These calculated values have been blurred a little, so none is exact

[approximate HSE06] α-Al2O3, Ga_Al-Ga_Al complex: fixed-charge binding energy (q = 0) = -0.13 eV